Surrogate-model predictions

Q: What does ML-HSE06 give for the (As_Te + Ni_i) complex in ZnTe (remark: shallow levels aren't counted)?
A: The transition level above valence band (0/-1) is 0.88 eV.

Q: What does ML-HSE06 give for the (P_S + Se_S) complex in 2H-WS2 (remark: shallow levels aren't counted)?
A: The transition level above valence band (0/-1) is 0.13 eV.

Task: estimate the estimated HSE06 result for the (Re_B + V_B) complex in zincblende BN (remark: shallow levels aren't counted).
Answer: transition level above valence band (+2/+1) 0.22 eV

Task: estimate the surrogate HSE06 result for the (Ge_Si + Re_Si) complex in alpha-quartz SiO2 (remark: shallow levels aren't counted).
Answer: transition level above valence band (+3/+2) 0.7 eV

Task: estimate the ML-predicted HSE06 result for the (Be_Hf + F_i) complex in monoclinic HfO2 (remark: shallow levels aren't counted).
Answer: transition level above valence band (-1/-3) 2.35 eV

Q: What does ML-predicted HSE06 give for the (Cl_C + Sb_C) complex in 4H-SiC (remark: shallow levels aren't counted)?
A: The transition level above valence band (+4/+3) is 1.32 eV.

Q: What does surrogate HSE06 give for the (Al_Mo + F_S) complex in 2H-MoS2 (remark: shallow levels aren't counted)?
A: The transition level above valence band (0/-1) is 0 eV.

Task: estimate the ML-HSE06 result for Sb on Si's site next to interstitial Cr in diamond cubic Si (Fd-3m) (remark: shallow levels aren't counted).
Answer: transition level above valence band (+2/+1) 0.7 eV